# Machine-learning estimates for materials that may not exist

ML-r2SCAN run on Ni2Ga5Al8 (R-3m) finished: bulk modulus = 95 GPa
ML-r2SCAN+rVV10 run on C5N5S3Cl (P21/c), at 300 K finished: isotopically pure lattice thermal conductivity = 1.28 W/(m K)
ML-r2SCAN+rVV10 run on C5H6NaNO3 (P21) finished: mean electron effective mass = 6.1 m_e
ML-r2SCAN run on PtCa16S15 (Im-3m) finished: hole mass = 1.67 m_e